# ML estimates (not simulated directly)

[an ML model of a dielectric-dependent hybrid + SOC] SrSn0.5Ti0.5O3/La0.5Bi0.5ScO3 on SrTiO3(001) (remark: this method failed a lab check): hole barrier from the first layer into the second = -1.28 eV
[ML-r2SCAN0] Cd1 K1 Na1 O2 [#4]: static permittivity = 8.9
[ML-r2SCAN+rVV10 with HSE06 band edges] interface between W (110) and KTaO3 (110): electron barrier = -0.30 eV
[ML-DFT-r2SCAN] film of crystalline TaHfN2 on a-Al2O3, with 4.5 interfacial O atoms per nm² (remark: a learned potential made the glass): unrelaxed work of separation = 4.53 J/m²